Values estimated by a neural network for possibly hypothetical materials:

According to ML-r2SCAN+rVV10, the (0001) surface of Pb2SiS4 [R-3m] has an ionization potential (IP) of 5.93 eV.
According to ML-r2SCAN, the (01-12) surface of CaHfO3 [R-3] has an ionization potential (IP) of 5.35 eV.
According to ML-r2SCAN+rVV10, a (0 1 -1) slab of Cl3InZn [P1, triclinic] has an ionization potential (IP) of 6.43 eV.
According to ML-r2SCAN, a (1 1 -1) slab of Mg2O8Si3 [P2_1/c, monoclinic] has an ionization potential (IP) of 7.10 eV.
At the ML-r2SCAN level, a (0 1 0) slab of AlBi2Se12Y5 [C2/c, monoclinic] shows an ionization potential (IP) of 5.76 eV.
At the ML-r2SCAN level, the (100) surface of BaCu2SnSe4 [Ama2] shows an ionization potential (IP) of 3.69 eV.
According to ML-r2SCAN+rVV10, a (3 1 0) slab of Ba2LaO6Ta [C2/m, monoclinic] has an ionization potential (IP) of 5.33 eV.
At the ML-r2SCAN level, a (1 0 0) slab of Pd2Rb4S24Si9Sn [P4/n, tetragonal] shows an ionization potential (IP) of 5.00 eV.
According to ML-r2SCAN, a (1 1 1) slab of AlF3In2O3 [P-1, triclinic] has an ionization potential (IP) of 7.42 eV.
At the ML-r2SCAN level, a (3 1 0) slab of Na2O5Sr4 [C2/m, monoclinic] shows an ionization potential (IP) of 3.44 eV.
According to ML-r2SCAN+rVV10, a (0 0 1) slab of Ca3Ga8MgN16Ti4 [P-1, triclinic] has an ionization potential (IP) of 4.66 eV.
According to ML-r2SCAN, the (120) surface of SbO(AsO4) [P212121] has an ionization potential (IP) of 7.87 eV.
At the ML-r2SCAN+rVV10 level, a (1 0 0) slab of In2N4U [Fd-3m, cubic] shows an ionization potential (IP) of 4.89 eV.
According to ML-r2SCAN+rVV10, a (1 1 0) slab of As2Na8Te [Immm, orthorhombic] has an ionization potential (IP) of 2.57 eV.
At the ML-r2SCAN level, the (11-20) surface of La6IrO12 [R-3] shows an ionization potential (IP) of 3.70 eV.
According to ML-r2SCAN, a (3 1 -1) slab of LuO6Y3 [C2, monoclinic] has an ionization potential (IP) of 5.18 eV.
At the ML-r2SCAN level, a (1 -3 4) slab of B2F7NO [P1, triclinic] shows an ionization potential (IP) of 9.80 eV.
According to ML-r2SCAN, the (0001) surface of Zr2N2S [P63/mmc] has an ionization potential (IP) of 6.65 eV.
According to ML-r2SCAN+rVV10, the (010) surface of ScInS3 [Cmc21] has an ionization potential (IP) of 6.77 eV.
At the ML-r2SCAN+rVV10 level, a (1 1 0) slab of BiKSe2 [I-42d, tetragonal] shows an ionization potential (IP) of 4.89 eV.
At the ML-r2SCAN+rVV10 level, a (1 3 0) slab of gadolinium(III) chloride [Cmcm, orthorhombic] shows an ionization potential (IP) of 8.00 eV.
According to ML-r2SCAN, a (1 1 1) slab of BaO5Tm2Zn [Pnma, orthorhombic] (remark: 4f levels left out) has an ionization potential (IP) of 4.68 eV.
At the ML-r2SCAN+rVV10 level, a (1 0 0) slab of BiGaS4Zn [P4/nnc, tetragonal] shows an ionization potential (IP) of 6.59 eV.
At the ML-r2SCAN+U level, a (0 0 1) slab of O4Sn2Th [I4/mmm, tetragonal] shows an ionization potential (IP) of 5.14 eV.